Machine-learning estimates for real and hypothetical materials

formula  theory  remark  result
Al<sub>0.5625</sub>Ga<sub>0.4375</sub>As<sub>0.875</sub>Sb<sub>0.125</sub>–In<sub>0.5</sub>Al<sub>0.5</sub>As<sub>0.5625</sub>P<sub>0.4375</sub> heterointerface, pseudomorphic on InP(001)  ML-HSE06+SOC  this method failed a lab check  conduction band offset of In<sub>0.5</sub>Al<sub>0.5</sub>As<sub>0.5625</sub>P<sub>0.4375</sub> with respect to Al<sub>0.5625</sub>Ga<sub>0.4375</sub>As<sub>0.875</sub>Sb<sub>0.125</sub> -0.05 eV
ZnSTe (Te content 68.75%)–In<sub>0.625</sub>Al<sub>0.25</sub>Ga<sub>0.125</sub>As<sub>0.25</sub>P<sub>0.75</sub> heterointerface, pseudomorphic on GaAs(001)  ML-HSE06+SOC  this method failed a lab check  conduction band offset of In<sub>0.625</sub>Al<sub>0.25</sub>Ga<sub>0.125</sub>As<sub>0.25</sub>P<sub>0.75</sub> with respect to ZnS<sub>0.3125</sub>Te<sub>0.6875</sub> -0.32 eV
In<sub>0.0625</sub>Al<sub>0.5625</sub>Ga<sub>0.375</sub>As–GaAsSb (Sb content 31.25%) heterointerface, pseudomorphic on GaAs(110)  ML-HSE06+SOC  this method failed a lab check  conduction band offset of GaAs<sub>0.6875</sub>Sb<sub>0.3125</sub> with respect to In<sub>0.0625</sub>Al<sub>0.5625</sub>Ga<sub>0.375</sub>As -0.20 eV
GaAs0.5Sb0.5/Al0.75Ga0.25As0.75Sb0.25 on InP(110)  ML-HSE06+SOC  this method failed a lab check  conduction band offset of Al<sub>0.75</sub>Ga<sub>0.25</sub>As<sub>0.75</sub>Sb<sub>0.25</sub> with respect to GaAs<sub>0.5</sub>Sb<sub>0.5</sub> 0.40 eV
InGaP (In content 50%)–Cd<sub>0.375</sub>Mg<sub>0.625</sub>S<sub>0.4375</sub>Se<sub>0.5625</sub> heterointerface, pseudomorphic on GaAs(001)  ML-HSE06+SOC  this method failed a lab check  conduction band offset of Cd<sub>0.375</sub>Mg<sub>0.625</sub>S<sub>0.4375</sub>Se<sub>0.5625</sub> with respect to In<sub>0.5</sub>Ga<sub>0.5</sub>P -0.13 eV
InAlP (In content 75%)–GaAs heterointerface, pseudomorphic on InP(001)  ML-HSE06+SOC  this method failed a lab check  conduction band offset of GaAs with respect to In<sub>0.75</sub>Al<sub>0.25</sub>P -0.41 eV
AlAsSb (Sb content 87.5%)–CdSe heterointerface, pseudomorphic on GaSb(001)  ML-HSE06+SOC  this method failed a lab check  conduction band offset of CdSe with respect to AlAs<sub>0.125</sub>Sb<sub>0.875</sub> -1.22 eV
Al<sub>0.125</sub>Ga<sub>0.875</sub>As<sub>0.8125</sub>P<sub>0.1875</sub>–GaAsP (P content 37.5%) heterointerface, pseudomorphic on GaAs(001)  ML-HSE06+SOC  this method failed a lab check  conduction band offset of GaAs<sub>0.625</sub>P<sub>0.375</sub> with respect to Al<sub>0.125</sub>Ga<sub>0.875</sub>As<sub>0.8125</sub>P<sub>0.1875</sub> 0.04 eV